ML estimates.

an ML model of the study of adsorption in HSE06+D4 (starting from r²SCAN's structures) gives YFe3Co3B3(112) [I-4] an adsorption energy of CO by HSE06+D4 of -2.52 eV.
ML-r²SCAN gives CsW12B6O6N6(0001) [P-62m] an adsorption energy of F by r2SCAN of 0.05 eV.
an ML model of the study of adsorption in HSE06+D4 (starting from r²SCAN's structures) predicts that Rh16GaB15(111) [Amm2] has an adsorption energy of S by HSE06+D4 of -1.75 eV.
an ML model of the study of adsorption in HSE06 (starting from r²SCAN's structures) gives Zr2AsN(11-20) [P6_3/mmc] an adsorption energy of OH by HSE06 of -2.26 eV.
ML-r²SCAN gives Ca5Y3Nb4In3Pd4(100) [P2] an adsorption energy of H by r2SCAN of -0.81 eV.
ML-r²SCAN predicts that Ca3ScPd4(010) [Cmmm] has an adsorption energy of N by r2SCAN of 0.06 eV.
an ML model of the study of adsorption in HSE06 (starting from r²SCAN's structures) predicts that FeZn3(111) [Pm-3m] has an adsorption energy of H by HSE06 of -0.39 eV.
an ML model of the study of adsorption in HSE06+D4 (starting from r²SCAN's structures) predicts that Sr8B5(001) [P-4m2] has an adsorption energy of H2O by HSE06+D4 of -0.91 eV.
ML-RPBE predicts that the (01-18) surface of Li4Sn [R-3m] has an adsorption energy of H by RPBE of -0.24 eV.
ML-RPBE gives Si8C3O2(100) [C2/m] an adsorption energy of C by RPBE of 3.10 eV.
ML-r²SCAN predicts that the (001) surface of Ni6SnSb [Pmm2] has an adsorption energy of N by r2SCAN of 0.03 eV.
ML-RPBE predicts that the (0001) surface of LiYbS2 [R-3m] has an adsorption energy of C by RPBE of 4.61 eV.
ML-RPBE gives the (111) surface of ZrAg4Sn [F-43m] an adsorption energy of Cl by RPBE of -1.44 eV.
an ML model of the study of adsorption in HSE06+D4 (starting from r²SCAN's structures) predicts that TaW2Cr(111) [F-43m] has an adsorption energy of C by HSE06+D4 of 0.80 eV.
ML-r²SCAN predicts that Ca5Ti2Zn2(010) [C2/c] has an adsorption energy of OH by r2SCAN of -2.70 eV.
ML-r²SCAN predicts that ZnPd2Al(110) [Fm-3m] has an adsorption energy of C by r2SCAN of 3.67 eV.
ML-r²SCAN predicts that SrSnIr3(110) [Pm-3m] has an adsorption energy of F by r2SCAN of -1.38 eV.
an ML model of the study of adsorption in HSE06+D4 (starting from r²SCAN's structures) predicts that Ca2Au(001) [I4/mmm] has an adsorption energy of H2O by HSE06+D4 of -0.80 eV.
an ML model of the study of adsorption in HSE06 (starting from r²SCAN's structures) predicts that the (01-13) surface of Zr8Ti4Ir5Rh10 [P-3m1] has an adsorption energy of O by HSE06 of -2.20 eV.
ML-r²SCAN predicts that PdRhTe2(01-11) [P-3m1] has an adsorption energy of O by r2SCAN of 2.07 eV.
an ML model of the study of adsorption in HSE06+D4 (starting from r²SCAN's structures) predicts that the (11-20) surface of CuSc4S8 [P3m1] has an adsorption energy of H2O by HSE06+D4 of -0.99 eV.
an ML model of the study of adsorption in HSE06 (starting from r²SCAN's structures) predicts that the (110) surface of Sc6Sn2C [Fm-3m] has an adsorption energy of N by HSE06 of -3.01 eV.
ML-RPBE gives the (10-13) surface of Ti3MoN4 [P63/mmc] an adsorption energy of H by RPBE of -0.80 eV.
ML-RPBE predicts that a (110)-oriented surface of yttrium monoarsenide (YAs) [Fm-3m] has an adsorption energy of N by RPBE of 0.89 eV.
an ML model of the study of adsorption in HSE06+D4 (starting from r²SCAN+rVV10's structures) gives the (11-21) surface of TiVP [P-62m] an adsorption energy of O by HSE06+D4 of -3.07 eV.
an ML model of the study of adsorption in HSE06 (starting from r²SCAN's structures) gives a (100)-oriented surface of Cd2VO3(PO4) [P2_1] an adsorption energy of NH3 by HSE06 of -1.13 eV.
ML-r²SCAN predicts that Ga2SiO6(211) [P4_2/mnm] has an adsorption energy of Cl by r2SCAN of 0.09 eV.
ML-BEEF-vdW, on RPBE's structures gives the (001) surface of W4GeSi7 [P4mm] an adsorption energy of H by BEEF-vdW of -0.43 eV.
an ML model of the study of adsorption in HSE06 (starting from r²SCAN's structures) predicts that Hf4Zr8Si2GeC9(001) [I-4m2] has an adsorption energy of O by HSE06 of -0.79 eV.
ML-RPBE predicts that ErHf2Mg6B18(11-20) [R-3] has an adsorption energy of H by RPBE of -0.88 eV.
ML-RPBE predicts that the (20-21) surface of HfZr2N [P63/mmc] has an adsorption energy of N by RPBE of -3.14 eV.
an ML model of the study of adsorption in HSE06+D4 (starting from r²SCAN's structures) gives the (001) surface of Y6Ti2Ga2MoRh10 [I-4m2] an adsorption energy of Cl by HSE06+D4 of -2.63 eV.